BaNiIr5 in P4/mmm was studied in ML-DFT (r2SCAN) (remark: probably metallic, and in good metals electrons carry most of the heat), where its minimum lattice thermal conductivity equals 0.650 W/(m·K).

Au4PdZn in P4/mmm, no. 123 was studied in ML-DFT (r2SCAN) (remark: probably metallic, and in good metals electrons carry most of the heat), where its minimum lattice thermal conductivity equals 0.505 W/(m·K).

Ti7Zn4CoGePd8 in P4/mmm, no. 123 was studied in ML-DFT (r2SCAN) (remark: probably metallic, and in good metals electrons carry most of the heat), where its minimum lattice thermal conductivity equals 0.92 W/(m·K).

Cs4KTiSn2Au2 in C2/c, no. 15 was studied in ML-DFT (r2SCAN), where its minimum lattice thermal conductivity equals 0.202 W/(m·K).

Within ML-DFT (r2SCAN), Ba3Ni4Sn7Rh4Au in P4/mmm (remark: probably metallic, and in good metals electrons carry most of the heat) is found to have a minimum lattice thermal conductivity of 0.554 W/(m·K).

PuRuGa3 in Pm-3m was studied in ML-DFT (r2SCAN) (remark: probably metallic, and in good metals electrons carry most of the heat), where its minimum lattice thermal conductivity equals 0.779 W/(m·K).

BaGaGeH in Ibam, no. 72 was studied in ML-DFT (r2SCAN), where its minimum lattice thermal conductivity equals 0.672 W/(m·K).

Within ML-DFT (r2SCAN), LaY2Mg3Ni3 in Amm2 (remark: probably metallic, and in good metals electrons carry most of the heat) is found to have a minimum lattice thermal conductivity of 0.654 W/(m·K).

Sr3La3Be4Ge4 in P2/m was studied in ML-DFT (r2SCAN) (remark: probably metallic, and in good metals electrons carry most of the heat), where its minimum lattice thermal conductivity equals 0.638 W/(m·K).

Pd6Zn5 in C2/c was studied in ML-DFT (r2SCAN) (remark: probably metallic, and in good metals electrons carry most of the heat), where its minimum lattice thermal conductivity equals 0.85 W/(m·K).

Within ML-r²SCAN+rVV10, Y4IrSeS2 in P2/m, no. 10 (remark: probably metallic, and in good metals electrons carry most of the heat) is found to have a minimum lattice thermal conductivity of 0.695 W/(m·K).

Ti4NiZn in P4/mmm was studied in ML-DFT (r2SCAN) (remark: probably metallic, and in good metals electrons carry most of the heat), where its minimum lattice thermal conductivity equals 1.14 W/(m·K).

CaZr2Zn9 in R-3m, no. 166 was studied in ML-DFT (r2SCAN) (remark: probably metallic, and in good metals electrons carry most of the heat), where its minimum lattice thermal conductivity equals 0.91 W/(m·K).

Within ML-r²SCAN+rVV10, ordered CaTe0.25Se0.5S0.25 in R-3m, no. 166 is found to have a minimum lattice thermal conductivity of 0.715 W/(m·K).

LaCo4Sn3 in I4/mmm was studied in ML-DFT (r2SCAN) (remark: probably metallic, and in good metals electrons carry most of the heat), where its minimum lattice thermal conductivity equals 0.727 W/(m·K).

Within ML-r²SCAN+rVV10, Ta5NiSe2 in Pbam, no. 55 (remark: probably metallic, and in good metals electrons carry most of the heat) is found to have a minimum lattice thermal conductivity of 0.677 W/(m·K).